Surrogate-model predictions

When the interstitial Ti atom, q = 0 in SiC (3C) is calculated with estimated r2SCAN, the hopping barrier for long-range diffusion is 2.51 eV.
We ran ML-HSE06 on a complex of an Ag_Al substitution and Ga on the Al site in alpha-Al2O3 and found that its energy gain upon Ag_Al(-1) + Ga_Al(0) → Ag_Al–Ga_Al(-1) is 0.09 eV.
When the first-neighbour pair formed by the W_Hf substitutional defect and Hf on the O sublattice in HfO2 in Pca21 is calculated with ML-HSE06 (remark: shallow levels aren't counted), the energy of the +2/+1 transition below the conduction band bottom is 2.44 eV.
We ran ML-HSE06 on the Nb_Si-V_Si pair in α-quartz SiO2 and found that its binding energy, neutral complex from neutral partners is 4.75 eV.
We ran estimated HSE06 on a nearest-neighbor pair of a V_N vacancy and Re at an Al site in wurtzite AlN in P63mc (remark: shallow levels aren't counted) and found that its location of ε(-2/-3) above the valence band edge is 5.6 eV.
When the Pt_Si-Si_i complex in silicon is calculated with ML-HSE06, the binding energy (positive if they attract) (Pt_Si(0) + Si_i(0) → Pt_Si–Si_i(0)) is 2.51 eV.
We ran surrogate HSE06 on Y on In's site next to interstitial Fe in CuAu-I ordered InGaAs2 (an ordered alloy) and found that its binding energy (positive if they attract) (Fermi level at the valence band's top) is 0.14 eV.
We ran ML-estimated HSE06 on the first-neighbour pair formed by one C atom in place of a host Ga atom and an interstitial H atom in zinc-blende GaSb in F-43m and found that its charge-conserving binding energy for C_Ga(+1) + H_i(-1) → C_Ga–H_i(0) is 1.76 eV.